| Compound | Space group | Theory | Remark | Highest zone-center phonon [cm-1] |
|---|---|---|---|---|
| K$_3$Na$_3$V$_4$In$_2$O$_{16}$ | P$\bar{1}$, no. 2 | ML-DFT-r2SCAN | without LO-TO splitting | 945 |
| lithiotantite (LiTa$_3$O$_8$) | - | ML-r2SCANh | without LO-TO splitting | 950 |